# Properties predicted by machine learning for real and hypothetical materials

When 1L Bi<sub>2</sub>Se<sub>3</sub>/NbN (100) is calculated with ML-r2SCAN+rVV10 with HSE06 band edges (remark: this method failed a lab check), the φ<sub>Bn</sub> is -0.86 eV.